Crystal	Symmetry	Functional	Onset of direct absorption at 10 per μm [eV]
chromium oxide CrO3	R-3, #148	ML-r2SCAN shifted to the HSE06 gap + SOC	3.56